All values below are estimates from a machine-learned model of what the named method would give, not calculations or measurements. Some random noise has been added.

The predicted pairing energy (isolated defects minus complex) for neutral defects for a complex of As replacing O and an Au interstitial defect in ordered Hf₀.₅Zr₀.₅O₂ (No. 7, alloy in an ordered configuration), using surrogate HSE, is 1.5 eV.
The short answer is that the surrogate r²SCAN relaxed film-substrate work of separation for an interface holding 9.8 aluminum atoms per square nanometre between Au(111) and Re-terminated ReB$_2$(0001) (rhenium diboride structure) (remark: not checked against measurements) is about 2.7 J/m².
The predicted interfacial work of separation (both surfaces relaxed, impurity retained by the one that binds it more strongly) for Ag(001)/CdF$_2$(111) (fluorite structure) with 2.0e14 oxygen atoms per square centimetre between film and substrate (remark: this method failed a lab check: a work of adhesion's change between two substrates), using surrogate r2SCAN+rVV10, is 0.8 J/m².
The surrogate r2SCAN+rVV10 prediction for the relaxed separation work of the AgMg(110)/Si-terminated Ti$_3$SiC$_2$(0001) (312 MAX structure) boundary decorated with zirconium at 0.92 monolayer coverage (remark: this method has passed no lab check, and failed one on pairs that react) is 2.8 J/m².
For the E_bind (neutral defects, positive if bound) for Cu on Ge's site next to La on Ge's site in zinc-blende SiGe (F-43m, an ordered alloy), the surrogate HSE value is 1.5 eV.
According to surrogate HSE, the binding energy (positive if they attract) (between neutral defects) for the (Al_Ge + Cd_Si) complex in zinc blende SiGe (alloy with ordered site occupancy) equals 0.79 eV.
Evaluating the segregation energy (energy change on moving the dopant from inside the semiconductor to its most stable interface site) for an extra copper atom between lattice sites at the ScP (relaxed from COD 2310238)/Si(100) interface (remark: an idealized interface) with surrogate r²SCAN gives -0.63 eV.
With surrogate r²SCAN, the bulk-to-interface segregation energy for the boron interstitial where ZrGe$_2$ meets SiGe(110) (remark: an idealized interface) is -3.80 eV.
Method: surrogate r²SCAN; property: dopant segregation energy; structure: interstitial ruthenium at the interface that Si(100) forms with Lu$_5$Si$_3$ (remark: an idealized interface); value: -2.5 eV.
Applied to an extra chlorine atom between lattice sites located at the Ge(111)/ZrMo$_2$ boundary (remark: an idealized interface), surrogate r²SCAN gives the interface segregation energy as about -2.9 eV.
